ML-r2SCAN+rVV10 with HSE06 band edges predicts that Fm-3m Pd(111) on P63mc AlN(0001)A (remark: this method failed a lab check) has a barrier height Φ_Bn of 3.39 eV. ML-r2SCAN+rVV10 predicts that the (310) surface of AsSeO in C2/m has an ionization energy of 5.42 eV. ML-r²SCAN predicts that ScRhIr2B2 (021) in Cmmm has an E_surf of 2.19 J/m². ML-r²SCAN gives YAlO3 (11-20) in P63cm an ionization energy of 5.87 eV. ML-r²SCAN predicts that Cs7MnRuF13 in P4/mbm has a m_h of 26.8 m_e. ML-r2SCAN+rVV10 gives non-crystalline Ge0.47Zr0.29Si0.24O2 (remark: a learned potential made the glass) a density of 3.85 g cm⁻³. ML-r2SCAN and r2SCAN+rVV10 predicts that CeNbO4 in I41/amd has an optical permittivity ε_opt of 4.18. an ML model of a dielectric-dependent hybrid with spin–orbit coupling gives the β-(In0.125Ga0.875)2O3/β-Al0.5In0.5GaO3 heterojunction, coherently strained to (001)-oriented β-Al0.25Ga1.75O3 (remark: this method failed a lab check) a conduction band offset of the second layer with respect to the first layer of 0.11 eV. ML-r²SCAN gives In2Er3Se6 in C2/m an electron-phonon resistivity at 300 K of 86 micro-ohm cm. ML-r2SCAN+rVV10 predicts that GaAsO4 (001) in P4212 (from the bulk band edges) has an ionization energy of 9.05 eV. ML-r²SCAN gives MgNiSn (210) in Pnma an E_surf of 0.96 J/m². ML-r2SCAN+rVV10 with HSE06 band edges gives antisite S on the Zn sublattice in ordered Zn0.75Cd0.25S in I-42m (remark: further charges may be stable) an ε(0/1+) − E_v of 0.73 eV.